* BLaO2Te [Cmc2_1]: ML-r2SCAN high-frequency dielectric constant 4.91
* Mg2Si (110) on a ScPtSb (110) substrate: ML-r²SCAN+rVV10 with HSE06 band edges ΔE_v (Mg2Si relative to ScPtSb) -0.67 eV
* Si0.125Ge0.875/Si0.1875Ge0.78125Sn0.03125 on GaAs(001): ML-HSE06 + spin-orbit coupling (remark: this method failed a lab check) ΔE_c (Si0.1875Ge0.78125Sn0.03125 relative to Si0.125Ge0.875) 0.01 eV
* Ru deposited on Ga2AsSb (110): ML-r2SCAN specific interface energy γ_i 1.06 J m⁻²
* chalcopyrite magnesium germanium diarsenide, Zr-for-As substitution (ZrAs): ML-r²SCAN with HSE06 band edges (remark: further charges may be stable) (0/-) acceptor level above the valence band 0.95 eV
* CaCo4Zn4Ge2 [I-42m]: ML-r2SCAN predicted bandgap energy 0.00 eV
* (001) Al4C3Lu2N3Ta2 surface [P-1]: ML-r2SCAN WF 3.31 eV
* SiTi3 [P4_2/n], neutral Si vacancy (VSi), Si-rich growth conditions: ML-r2SCAN defect formation enthalpy ΔH_f 4.00 eV
* interface between Na (110) and AlF3 (10−10): ML-r²SCAN+rVV10 (remark: this method failed a lab check) work of separation 0.53 J m⁻²
* ORbSb [C2/m]: ML-r2SCAN electronic part of the relative permittivity at the r²SCAN level 4.41
* Er3Ge6O18Tl [P3]: ML-r²SCANh ΔE_f -2.31 eV/atom
* Li2MnTe2 [P-3m1], Br-for-Te substitution (BrTe): an ML model of the study of a defect (r²SCAN, against HSE06's band edges) (remark: further charges may be stable) ΔH_f of the defect at E_F = E_VBM + E_g/2 in its most favorable growth limit 0.66 eV